ML-r2SCAN+rVV10 with HSE06 band edges predicts that Pnnm CrB4(100) on Pmc21 ScAlN2(110) [wurtzite (10-10)] (remark: this method failed a lab check) has a φ<sub>Bn</sub> of 1.75 eV.